Machine-learning estimates for known or invented materials (not simulated directly):

Q: What does ML-DFT-r2SCAN give for amorphous Si53Al29Zr18 oxide (remark: a learned potential made the glass)?
A: The static relative permittivity is 6.83.

Task: estimate the ML-DFT-r2SCAN result for hexagonal Au2Nb2NiRhTi2 (space group No. 189).
Answer: predicted band gap 0.00 eV

Q: What does ML-r2SCAN+rVV10 with HSE06 band edges give for ML MoSSe (Se side down) supported on ZrSiS (remark: this method failed a lab check)?
A: The n-SBH is 1.25 eV.

Task: estimate the ML-DFT-r2SCAN result for a largely disordered BeHf/a-HfO2 stack (remark: a learned potential made the glass; this method failed a lab check).
Answer: eWF 3.54 eV